In contrast, Pd1.12Fe0.294Mn0.686Sb0.9 (F-43m) has an ML-estimated heat conductivity of 3.1 W/m·K.

Correction: the ML-estimated Debye temperature θ_D of PrCeTe is 180 K.

Here, Pt0.35Ir0.65 has an ML-estimated Debye temperature of 308 K.

Bear in mind that YNi0.3Si1.7 has an ML-estimated specific resistance of 52 μΩ cm.

- Mn2SiOsO7: ML-estimated C44 ~ 28.7 GPa

We study Nd3As4Pt7, whose ML-estimated characteristic Debye temperature is 220 kelvins.

Worth remembering: ErSe2In4 has an ML-estimated atomic volume Ω of 26.8 Å³ per atom.

The room-temperature ML-estimated average volume per atom for RbInSnSe4 [P2_1/c] is approximately 32.4 Å³.